ML estimates

We ran ML-DFT-PBEsol on Zr13Nb3C16 (Pm-3m) and found that its compression modulus is 252 GPa.
We ran ML-DFT-r2SCAN on NaZnBi6 (R-3m) and found that its compression modulus is 34.7 GPa.
We ran ML-DFT-PBEsol on Ag3Au2In (P-3m1) and found that its compression modulus is 122 GPa.
We ran ML-DFT-PBEsol on Cr2Cl (P-31m) and found that its compression modulus is 57 GPa.